A fitted model's guesses for known or invented materials (not calculations).

Calculations on ordered HfTa₁.₅Nb₀.₅ (space group R3̄m) with ML-DFT-r2SCAN yield an energy of the lowest-lying plasmon of 19.8 eV. Calculations on Al1 Ga2 Zn3 (space group P6₃/mmc) with ML-DFT-r2SCAN yield an energy of the lowest-lying plasmon of 13.6 eV.